1. Fm-3m KCl(100) on I-42m Cu2CdGeTe4(001): ML-r²SCAN+rVV10 (remark: this method failed a lab check) ideal work of separation 0.30 J/m²
2. tetragonal NbGaLaLiN4 (P-4): ML-r²SCAN, without spin-orbit coupling, over all directions conduction-band effective mass 1.04 mₑ
3. trigonal Hg5Te4S (P3m1): ML-r²SCAN+rVV10 predicted energy gap 0.00 eV
4. (10-10)-oriented hexagonal MoScO2 surface (P63/mmc): ML-r2SCAN work function Φ 3.47 eV
5. 1L-BiOI on a zirconium silicon telluride electrode: ML-r²SCAN+rVV10 ideal work of separation (unrelaxed) 0.22 J/m²
6. (10-11)-oriented rhombohedral YKS2 surface (R-3m), from the bulk band edges: ML-r²SCAN+rVV10 IP 4.76 eV
7. K3Yb(BO3)2 (Pnnm): ML-r2SCAN conduction-band effective mass 19.8 mₑ
8. cubic strontium sulfide (100) with a cubic iron rhodium (110) overlayer: ML-r²SCAN+rVV10 with HSE06 band edges (remark: this method failed a lab check) n-type Schottky barrier 0.84 eV
9. tetragonal Ir5Ni6Co33 (I4mm): ML-r2SCAN predicted energy gap 0.00 eV
10. Nb2Ni4Sb4Se13 (C2/m): ML-r²SCAN+rVV10 predicted energy gap 0.00 eV
11. trigonal SrMg2Bi2 (0001) with a fcc copper (100) overlayer: ML-r²SCAN+rVV10 with HSE06 band edges (remark: this method failed a lab check) n-type Schottky barrier 0.38 eV
12. 1L-WSe2 on a molybdenum (110) electrode: ML-r²SCAN+rVV10 ideal work of separation (unrelaxed) 1.32 J/m²